props['GdAl0.7Ga0.3TeO6']['ML-estimated fundamental band gap'] = '5.24 eV'
props['MgPbCO3']['ML-estimated Poisson's ratio'] = '0.33'
props['Ag2HgGeO4']['ML-estimated fundamental band gap'] = '1.44 eV'
props['CaEu']['ML-estimated resistivity'] = '2.77 μΩ cm'
props['Na2CdSiO4 (C2221)']['ML-estimated fundamental band gap'] = '4.10 eV'
props['Pr2Si3N2']['ML-estimated resistivity'] = '154 μΩ cm'
props['CoSe3']['ML-estimated volume per atom'] = '20 Å³'
props['Al(P2Pd3)2']['ML-estimated volume per atom'] = '14.8 Å³'
props['Ag6Se2ClO8F']['ML-estimated refractive index'] = '1.89'
props['Si0.5C0.5O2']['ML-estimated bulk modulus'] = '28.9 GPa'
props['CuSrZnTeO6']['ML-estimated static dielectric constant ε_s'] = '12.0'
props['K3Er(PO4)2 (P-3m1)']['ML-estimated fundamental band gap'] = '7.25 eV'
props['ScGa3Tl4O12']['ML-estimated volume per atom'] = '12.4 Å³'
props['ClH4AsO3']['ML-estimated fundamental band gap'] = '5.34 eV'
props['tetrachlorostannane']['ML-estimated T_m'] = '372 K'
props['NaIO2']['ML-estimated refractive index'] = '1.84'